Machine-learning estimates, not calculations

P-3m1 Sb2Te(0001) on R-3m Ge4As2Te7(0001)
functional: ML-predicted r²SCAN+rVV10
remark: this method failed a lab check: work of separation
work of separation W_sep: 0.4 J m⁻²

rhombohedral Ba3Nb2O8(01-12) grown on monoclinic Gd3BiO3(100)
functional: ML-predicted r²SCAN+rVV10
work of separation W_sep: 1.2 J m⁻²

tetragonal InGaAs2(100) [zincblende (110)] grown on hexagonal GdInO3(10-10)
functional: ML-predicted r²SCAN+rVV10
work of separation W_sep: 0.9 J m⁻²

orthorhombic BaCeO3(010) grown on rock-salt LiF(100)
functional: ML-predicted r²SCAN+rVV10
work of separation W_sep: 0.6 J m⁻²

Pm-3m CuAu3(110) on Cmcm YGe3(010)
functional: ML-predicted r²SCAN+rVV10
work of separation W_sep: 3 J m⁻²

hexagonal Dy(10-10) grown on rhombohedral Sr3P2O8(0001)
functional: ML-predicted r²SCAN+rVV10
remark: this method failed a lab check: work of separation
work of separation W_sep: 0.9 J m⁻²

cubic ZrRu(100) grown on fcc Pt(111)
functional: ML-predicted r²SCAN+rVV10
work of separation W_sep: 5.6 J m⁻²

V(110) on SrMoO3(110) (cubic perovskite structure)
functional: ML-predicted r²SCAN+rVV10
remark: this method has passed no lab check, and failed one on pairs that react
work of separation W_sep: 3.5 J m⁻²

orthorhombic Ru4Si3(001) grown on fcc Pt(100)
functional: ML-predicted r²SCAN+rVV10
work of separation W_sep: 4.4 J m⁻²

orthorhombic SrNbO3(100) grown on rhombohedral Ba2NF(10-14)
functional: ML-predicted r²SCAN+rVV10
remark: this method failed a lab check: work of separation
work of separation W_sep: 1.6 J m⁻²

rutile RuO2(101) grown on trigonal CaCd2P2(10-11)
functional: ML-predicted r²SCAN+rVV10
remark: this method failed a lab check: work of separation
work of separation W_sep: 1.3 J m⁻²

fcc Ag(100) grown on InSe(0001) (P63/mmc)
functional: ML-predicted r²SCAN+rVV10
remark: this method failed a lab check: work of separation
work of separation W_sep: 0.6 J m⁻²

cubic Ca(110) grown on orthorhombic RuSb2(101)
functional: ML-predicted r²SCAN+rVV10
remark: this method failed a lab check: work of separation
work of separation W_sep: 2.1 J m⁻²

orthorhombic PtGeSe(010) grown on orthorhombic Al4CO4(010)
functional: ML-predicted r²SCAN+rVV10
work of separation W_sep: 0.5 J m⁻²

Fm-3m CaSe(100) on Fdd2 Ba3P4(110)
functional: ML-predicted r²SCAN+rVV10
work of separation W_sep: 0.5 J m⁻²

Pm-3m LaPb3(100) on Fd-3m TiW(110) [bcc (110)]
functional: ML-predicted r²SCAN+rVV10
work of separation W_sep: 2.4 J m⁻²

hexagonal MoC(10-10) grown on orthorhombic BaZnF4(010)
functional: ML-predicted r²SCAN+rVV10
remark: this method failed a lab check: work of separation
work of separation W_sep: 0.4 J m⁻²

B2 VTc(110) grown on monoclinic CuAl(001)
functional: ML-predicted r²SCAN+rVV10
work of separation W_sep: 4 J m⁻²

rock-salt LiF(100) grown on tetragonal Ba2CaWO6(110)
functional: ML-predicted r²SCAN+rVV10
work of separation W_sep: 0.6 J m⁻²

fcc Ag(111) grown on chalcopyrite AgGaTe2(101)
functional: ML-predicted r²SCAN+rVV10
remark: this method failed a lab check: work of separation
work of separation W_sep: 1 J m⁻²

monoclinic Ir4Si5(10-1) grown on tetragonal Ti2N(110)
functional: ML-predicted r²SCAN+rVV10
work of separation W_sep: 4.5 J m⁻²

kagome CoSn(10-10) grown on rhombohedral SnSb2Te4(0001)
functional: ML-predicted r²SCAN+rVV10
remark: this method failed a lab check: work of separation
work of separation W_sep: 1 J m⁻²

cubic Fe(110) grown on InSe(0001) (P63/mmc)
functional: ML-predicted r²SCAN+rVV10
remark: this method failed a lab check: work of separation
work of separation W_sep: 1.1 J m⁻²

orthorhombic YCuS2(100) grown on cubic CsF(100)
functional: ML-predicted r²SCAN+rVV10
work of separation W_sep: 0.4 J m⁻²

orthorhombic Nb2C(100) grown on monoclinic MgWO4(010)
functional: ML-predicted r²SCAN+rVV10
remark: this method failed a lab check: work of separation
work of separation W_sep: 2.1 J m⁻²

α-MoGe2(001) grown on tetragonal HfO2(101)
functional: ML-predicted r²SCAN+rVV10
remark: this method failed a lab check: work of separation
work of separation W_sep: 1.8 J m⁻²

I4/mcm Hf2Si(001) on Pa-3 MgSe2(100)
functional: ML-predicted r²SCAN+rVV10
remark: this method failed a lab check: work of separation
work of separation W_sep: 3.6 J m⁻²

δ-UO3(100) grown on tetragonal Pb2ZrTiO6(110) [perovskite (100)]
functional: ML-predicted r²SCAN+rVV10
work of separation W_sep: 1.1 J m⁻²

hexagonal WN(10-10) grown on L10 NbIr(110)
functional: ML-predicted r²SCAN+rVV10
work of separation W_sep: 3.3 J m⁻²

L12 VIr3(100) grown on cubic Cs2TeBr6(100)
functional: ML-predicted r²SCAN+rVV10
remark: this method failed a lab check: work of separation
work of separation W_sep: 0.6 J m⁻²

W(110) on BaWO4(001) (scheelite structure)
functional: ML-predicted r²SCAN+rVV10
remark: this method failed a lab check: a work of adhesion's change between two substrates
work of separation W_sep: 1.2 J m⁻²

bcc W(110) grown on rhombohedral NaInS2(10-14)
functional: ML-predicted r²SCAN+rVV10
remark: this method failed a lab check: work of separation
work of separation W_sep: 1.8 J m⁻²